According to ML-r2SCAN+rVV10, orthorhombic PrSe2S (space group Cmcm, orthorhombic) has a −ε′/ε″ (633 nm) of 3.35.
According to ML-r2SCAN meta-GGA, Y5Ag4Al (space group Ibam) has a −ε′/ε″ (633 nm) of 0.26.
According to ML-r2SCAN meta-GGA, cubic NdHf3Zn3Ir3Rh3 (space group F-43m, cubic) has a −ε′/ε″ (633 nm) of 0.14.
According to ML-r2SCAN meta-GGA, Bi6AlSb (space group P4/mmm) has a −ε′/ε″ (633 nm) of 1.16.
At the ML-r2SCAN meta-GGA level, Sr3Zn9Bi2 (space group Immm) shows a −ε′/ε″ (633 nm) of 0.35.
According to ML-r2SCAN meta-GGA, cubic MnCoRhCu intermetallic (space group F-43m, cubic) has a −ε′/ε″ (633 nm) of 0.18.
At the ML-r2SCAN meta-GGA level, GeW2O6 (space group C2/c) shows a −ε′/ε″ (633 nm) of 0.05.
At the ML-r2SCAN meta-GGA level, Y2Ag3Sn (space group Fmmm) shows a −ε′/ε″ (633 nm) of 0.39.
According to ML-r2SCAN meta-GGA, tetragonal LaSn4Pd5 intermetallic (space group P4/mmm, tetragonal) has a −ε′/ε″ (633 nm) of 0.47.
At the ML-r2SCAN meta-GGA level, Ni20AsB14 (space group Fm-3m) shows a −ε′/ε″ (633 nm) of 0.13.
At the ML-r2SCAN meta-GGA level, ZrNbAg (space group I4/mmm) shows a −ε′/ε″ (633 nm) of 0.04.
At the ML-r2SCAN meta-GGA level, cubic PuPt2 intermetallic (space group Fd-3m, cubic) shows a −ε′/ε″ (633 nm) of 0.07.
At the ML-r2SCAN+rVV10 level, ZrTa2Se4 (space group C2/m) shows a −ε′/ε″ (633 nm) of 0.00.
According to ML-r2SCAN meta-GGA, orthorhombic Mo5Co intermetallic (space group Cmmm, orthorhombic) has a −ε′/ε″ (633 nm) of 0.11.
According to ML-r2SCAN meta-GGA, triclinic Ca4ZnSb3Pd8 (space group P-1, triclinic) has a −ε′/ε″ (633 nm) of 0.18.
At the ML-r2SCAN+rVV10 level, HgBi (space group P63/mmc) shows a −ε′/ε″ (633 nm) of 0.78.
According to ML-r2SCAN meta-GGA, orthorhombic NiIr2 intermetallic (space group Immm, orthorhombic) has a −ε′/ε″ (633 nm) of 0.63.
At the ML-r2SCAN meta-GGA level, tetragonal Ag4Ga intermetallic (space group I4/m, tetragonal) shows a −ε′/ε″ (633 nm) of 1.99.
According to ML-r2SCAN meta-GGA, orthorhombic Pd3Ga4Cu4 intermetallic (space group Immm, orthorhombic) has a −ε′/ε″ (633 nm) of 0.57.
At the ML-r2SCAN meta-GGA level, Pd5PtZn6 (space group Immm) shows a −ε′/ε″ (633 nm) of 0.64.
At the ML-r2SCAN meta-GGA level, monoclinic YPd3Hf9 intermetallic (space group C2/m, monoclinic) shows a −ε′/ε″ (633 nm) of 0.09.
At the ML-r2SCAN meta-GGA level, monoclinic zinc silver boride Zn3AgB (space group C2/m, monoclinic) shows a −ε′/ε″ (633 nm) of 0.33.
According to ML-r2SCAN meta-GGA, tetragonal Ca2BiZn7 intermetallic (space group P-4m2, tetragonal) has a −ε′/ε″ (633 nm) of 0.58.
At the ML-r2SCAN meta-GGA level, tetragonal SrMg4Ta2 intermetallic (space group P42/mnm, tetragonal) shows a −ε′/ε″ (633 nm) of 0.32.
At the ML-r2SCAN meta-GGA level, tetragonal Hf5Ag4Au intermetallic (space group P4/mmm, tetragonal) shows a −ε′/ε″ (633 nm) of 0.35.
At the ML-r2SCAN meta-GGA level, tetragonal Sc2InIrAu2 intermetallic (space group P4/mmm, tetragonal) shows a −ε′/ε″ (633 nm) of 0.15.
At the ML-r2SCAN meta-GGA level, orthorhombic Pt3ZnSn3 intermetallic (space group Cmmm, orthorhombic) shows a −ε′/ε″ (633 nm) of 0.30.
At the ML-r2SCAN meta-GGA level, cubic LaMgCuAg intermetallic (space group F-43m, cubic) shows a −ε′/ε″ (633 nm) of 0.56.
At the ML-r2SCAN+rVV10 level, tetragonal Zr8Si9Te8 (space group P-4m2, tetragonal) shows a −ε′/ε″ (633 nm) of 0.01.
According to ML-r2SCAN meta-GGA, monoclinic ZrTiMn11 intermetallic (space group Cm, monoclinic) has a −ε′/ε″ (633 nm) of 0.00.
At the ML-r2SCAN meta-GGA level, Mn3Ga12Sn (space group P4/mmm) shows a −ε′/ε″ (633 nm) of 0.36.
According to ML-r2SCAN meta-GGA, monoclinic PdAu3Ir2 intermetallic (space group C2/m, monoclinic) has a −ε′/ε″ (633 nm) of 0.68.